Predictions of a model fitted to DFT for possibly hypothetical materials

crystal	space group	case	theory	remark	result
Ca4MnTiO8	#65	-	ML-HSE06	-	estimated band gap 3.32 eV
LaGaO3	Pnma	Ga and La on each other's sites, charge: 0	ML-r²SCAN	-	energy to exchange two nearby atoms 5.03 eV
amorphous SiSrZrON (26.4 at.% Si, 12.3 at.% Sr, 3.8 at.% Zr, 27 at.% O and 30.5 at.% N)	-	-	ML-r2SCAN+rVV10	a learned potential made the glass	Young's modulus 107 GPa
amorphous SiZnON (34.5 at.% Si, 3.8 at.% Zn, 39.5 at.% O and 22.2 at.% N)	-	-	ML-r2SCAN with HSE06's shift	a learned potential made the glass; this method failed a lab check	estimated Tauc gap 4.86 eV